Estimated by a model fitted to DFT

surrogate HSE06 predicts that Cd substituting for Al paired with a Li atom at an interstitial site in sapphire (Al2O3) (remark: shallow levels aren't counted) has a (0/-2) level measured from the valence band maximum of 7.76 eV.

estimated HSE06 predicts that In replacing a Hf atom next to an extra, interstitial O atom in monoclinic HfO2 (remark: shallow levels aren't counted) has a E(-1/-3) − E_VBM of 2.7 eV.

estimated HSE06 gives Ta on B's site next to a vacancy of B in h-BN in P63/mmc (remark: shallow levels aren't counted) a transition level above valence band (0/-1) of 3.11 eV.

ML-estimated HSE06 gives Sn at a site normally held by Si adjacent to a single P atom replacing N in β-Si3N4 (remark: shallow levels aren't counted) a +2/0 level, VBM-referenced of 1.07 eV.